A fitted model's guesses for materials that may not exist (not first-principles results):

Task: estimate the ML-r²SCAN result for Er$_3$Cu$_4$In$_4$ (space group #12).
Answer: ρλ along the most favorable axis 13.2 ×10⁻¹⁶ Ω m²

Task: estimate the ML-r²SCAN result for CrAu7Bi (space group Cm).
Answer: ρλ along the most favorable axis 17.1 ×10⁻¹⁶ Ω m²

Q: What does ML-r²SCAN give for Sr2Tm2Ti9InCo3Au2 (space group P3)?
A: The ρλ along the most favorable axis is 19.9 ×10⁻¹⁶ Ω m².

Q: What does ML-r²SCAN give for Nb$_3$CoCu$_3$O$_3$ (space group #193)?
A: The ρλ along the most favorable axis is 19.1 ×10⁻¹⁶ Ω m².

Task: estimate the ML-r²SCAN result for Ru$_6$PdP$_4$ (space group #187).
Answer: ρλ along the most favorable axis 12.6 ×10⁻¹⁶ Ω m²

Task: estimate the ML-r²SCAN result for Y14Mn7Zn42PdPt8 (space group Imma).
Answer: ρλ along the most favorable axis 21.0 ×10⁻¹⁶ Ω m²

Task: estimate the ML-r²SCAN result for PdRuSe$_4$ (space group #14).
Answer: ρλ along the most favorable axis 23.9 ×10⁻¹⁶ Ω m²

Q: What does ML-r²SCAN give for RuIrZn$_6$ (space group #25)?
A: The ρλ along the most favorable axis is 11.0 ×10⁻¹⁶ Ω m².

Task: estimate the ML-r²SCAN result for Ta$_3$BSi$_2$ (space group #194).
Answer: ρλ along the most favorable axis 17.9 ×10⁻¹⁶ Ω m²

Q: What does ML-r²SCAN give for MnCo2Ni5 (space group Fmm2)?
A: The ρλ along the most favorable axis is 7.8 ×10⁻¹⁶ Ω m².

Task: estimate the ML-r²SCAN result for Cu$_8$PBi$_2$ (space group #71).
Answer: ρλ along the most favorable axis 12.3 ×10⁻¹⁶ Ω m²

Task: estimate the ML-r²SCAN result for La$_2$Ru$_3$Tc$_5$ (space group #72).
Answer: ρλ along the most favorable axis 14.6 ×10⁻¹⁶ Ω m²